Properties predicted by machine learning for possibly hypothetical materials.

P6222 NbGe2(0001) on P-421m BaSe3(100) by ML-r2SCAN+rVV10 with HSE06 band edges (remark: this method failed a lab check) -> n-type Schottky barrier 1.0 eV
film of cubic TaIr₃(100) on cubic ZnS(110) by ML-r2SCAN+rVV10 with HSE06 band edges (remark: this method failed a lab check) -> n-type Schottky barrier 1.1 eV
Fm-3m Ag(100) on Pnna SnWO4(100), fit 2 by ML-r2SCAN+rVV10 with HSE06 band edges (remark: this method failed a lab check) -> n-type Schottky barrier 0.1 eV
film of trigonal Ag₂F(101̄0) on B3 AlSb(111)B by ML-r2SCAN+rVV10 with HSE06 band edges (remark: this method failed a lab check) -> n-type Schottky barrier 1.3 eV